Surrogate-model predictions

ML-predicted hybrid DFT (HSE06) run on 4H-SiC [P6₃mc], Ge–Ti complex (Ge_{C}–Ti_{Si}) finished: E_bind for (Ge_{C}-Ti_{Si})⁰ from Ge_{C}⁰ + Ti_{Si}⁰ (> 0 is attractive) = 0.27 eV
estimated hybrid DFT (HSE06) run on ferroelectric orthorhombic HfO₂, Re–Y complex (Re_{Hf}–Y_{Hf}) finished: E_bind for (Re_{Hf}-Y_{Hf})⁻¹ from Re_{Hf}⁰ + Y_{Hf}⁻¹ (> 0 is attractive) = 0.1 eV